Predictions of a model fitted to DFT for materials that may not exist (not calculations):

Calculations on Zn₀.₈₉Mg₀.₁₁O glass with ML-r2SCAN+rVV10 (remark: a learned potential made the glass) yield an energy of formation of -1.66 eV per atom.
Calculations on Cu₀.₆₆Nb₀.₃₄ glass with ML-r²SCAN (remark: a learned potential made the glass) yield an energy of formation of 0.14 eV per atom.
With ML-r2SCAN+rVV10, we obtain for amorphous Se65Ba35 oxide (remark: a learned potential made the glass) an energy of formation of -1.81 eV per atom.
Calculations on silicon barium oxynitride glass (Ba/(Si+Ba) = 0.16, N/(N+O) = 0.77) with ML-r2SCAN+rVV10 (remark: a learned potential made the glass) yield an energy of formation of -1.55 eV per atom.
With ML-r2SCAN+rVV10, we obtain for Ta₀.₈₅Ba₀.₁₅O₂.₂₇ glass (remark: a learned potential made the glass) an energy of formation of -3.11 eV per atom.
Calculations on Ta₀.₄₉Hf₀.₃Zn₀.₂₁O₂.₀₄ glass with ML-r2SCAN+rVV10 (remark: a learned potential made the glass) yield an energy of formation of -3.05 eV per atom.
With ML-r2SCAN+rVV10, we obtain for As₀.₁₉Te₀.₃₁Se₀.₅ glass (remark: a learned potential made the glass) an energy of formation of 0.05 eV per atom.
With ML-r²SCAN, we obtain for Zr₀.₅₈Ta₀.₄₂ glass (remark: a learned potential made the glass) an energy of formation of 0.18 eV per atom.